Values estimated by a neural network:

| Formula | Symmetry | System | Method | Remark | Result |
|---|---|---|---|---|---|
| Cu with Mn in solid solution (450 K) | - | - | ML-r2SCAN | - | free energy of solute segregation to grain boundaries -0.2 eV |
| CoNi₃ | I4/mmm, tetragonal | (213) surface plane | ML-r2SCAN | - | work function Φ 4.6 eV |
| PbHf₀.₅Zr₀.₅O₃/SrSn₀.₇₅Zr₀.₂₅O₃ heterojunction, coherently strained to (001)-oriented GdScO₃ | - | - | an ML model of a dielectric-dependent hybrid+SOC | this method failed a lab check | conduction band offset ΔEc (positive if lower in PbZr₀.₅Hf₀.₅O₃) 0.9 eV |
| MoS₃ | C2, monoclinic | - | ML-r2SCAN and r2SCAN+rVV10 | - | εs 9 |
| film of cubic GaAs(110) on orthorhombic SrBi₂Ta₂O₉(110) | - | - | ML-r2SCAN+rVV10 | this method failed a lab check | work of separation W_sep 0.9 J/m² |
| Ga₀.₀₆₂₅In₀.₉₃₇₅As/In₀.₃₁₂₅Al₀.₆₈₇₅As₀.₅₆₂₅Sb₀.₄₃₇₅ heterojunction, coherently strained to (110)-oriented InP | - | - | ML-HSE06+SOC | this method failed a lab check | valence band offset ΔEv (positive if lower in In₀.₃₁₂₅Al₀.₆₈₇₅As₀.₅₆₂₅Sb₀.₄₃₇₅) 0.0 eV |
| Ti₃Pt/amorphous SiO₂ interface | - | - | ML-r2SCAN | a learned potential made the glass | rigid work of separation 2.8 J/m² |
| P63/mmc Er(0001) on Pnma SrCO3(100) | - | - | ML-r2SCAN+rVV10 with HSE06 band edges | this method failed a lab check; 4f levels left out | n-SBH 1.2 eV |